Estimates from a network trained on simulations for real and hypothetical materials (not first-principles results)

We ran ML-optB86b-vdW on SrCa3Se4 [Pm] and found that its formation enthalpy is -2.12 eV per atom.